Machine-learning estimates, not calculations

We ran surrogate r2SCAN+rVV10 on Pna21 ZnCl2(010) on Fm-3m BaO(100) and found that its ideal work of separation is 0.8 J m⁻². We ran surrogate r2SCAN+rVV10 on Im-3m W(100) on P4/mmm FeNi(100) and found that its ideal work of separation is 5.13 J m⁻². We ran surrogate r2SCAN+rVV10 on V(100) with a TaRu(101) overlayer and found that its ideal work of separation is 4.53 J m⁻². When CaZn2As2(10-11) with a NiSb2(010) overlayer is calculated with surrogate r2SCAN+rVV10 (remark: this method failed a lab check: work of separation), the ideal work of separation is 0.55 J m⁻². We ran surrogate r2SCAN+rVV10 on ZrAl3(001) with a Pt2Si3(10-10) overlayer and found that its ideal work of separation is 2.58 J m⁻². When Ag(111) with an Au(100) overlayer is calculated with surrogate r2SCAN+rVV10, the ideal work of separation is 2.38 J m⁻². We ran surrogate r2SCAN+rVV10 on Fm-3m YH2(110) on Im-3m Cr(111) and found that its ideal work of separation is 2.31 J m⁻². When IrGe4(10-11) with a δ-NbN(100) overlayer is calculated with surrogate r2SCAN+rVV10, the ideal work of separation is 1.81 J m⁻². When PrPt2(110) with an Ir(110) overlayer is calculated with surrogate r2SCAN+rVV10, the ideal work of separation is 4.77 J m⁻². When Mo2B(211) with an Ir3Si(101) overlayer is calculated with surrogate r2SCAN+rVV10, the ideal work of separation is 5.22 J m⁻². When CdUO4(010) with a Nb2AlC(0001) overlayer is calculated with surrogate r2SCAN+rVV10 (remark: this method failed a lab check: work of separation), the ideal work of separation is 3 J m⁻². When Ni3Se2(10-11) with a Nb4N5(100) overlayer is calculated with surrogate r2SCAN+rVV10, the ideal work of separation is 1.48 J m⁻².